Neural-network predictions for real and hypothetical materials:

Mn3Cd8Te6P6Se20 in C2 / ML-r2SCAN+rVV10 and HSE06 / electronic polarizability: 85 Å³ per formula unit
CuY6N4 in #139 / ML-DFT-r2SCAN / magnetization: 0.039 T
LaRhPdS2 in P4/nmm / ML-DFT-r2SCAN / ε2^inter(1.5 eV): 13.8
Be6Si3Sb4S18 in #121, at T = 300 K / ML-DFT-r2SCAN / lattice heat conductivity: 2.30 W/m-K
V2Rh3Pt4 in C2/m / ML-DFT-r2SCAN / Debye temperature: 386 K
GaCl3 in #62, at T = 300 K / ML-DFT-r2SCAN / phonon frequency below which 50% of the heat is carried: 28.5 1/cm
LuSeO3F in #12 / ML-r2SCAN+rVV10 / band gap pressure coefficient: -54 meV/GPa
CuMnTeO6 in #33 / ML-r2SCAN+U / estimated slope of Eg versus the natural logarithm of volume: -0.19 eV
BiMg2InO6 in #146 / ML-DFT-r2SCAN / RI: 2.12
AlS in #160, H interstitial defect / ML-r2SCAN+rVV10, against HSE06's band edges / min(ET − EV, EC − ET) for the deepest defect level: 0.87 eV
Cu(001) on Mo5Si3(101) (W5Si3 structure) / ML-r2SCAN+rVV10 (remark: this method failed a lab check) / equilibrium wetting angle θeq: 42 °
Ca2PdGa in #38 / ML-DFT-r2SCAN / ε2^inter(1.5 eV): 15.2
ScCoRhSi2 in #119 / ML-DFT-r2SCAN / average sound velocity: 4.32 km/s
Tl (0001)/MoO2 (010) / ML-r2SCAN+rVV10 (remark: this method failed a lab check) / equilibrium wetting angle θeq: 67 °
PdAg5Au2 in #8 / ML-DFT-r2SCAN / visible light transmission (VLT) through a 10 nm film: 41.0 %
LaHf4P5 in #42 / ML-DFT-r2SCAN / reflectance dip wavelength: 570 nm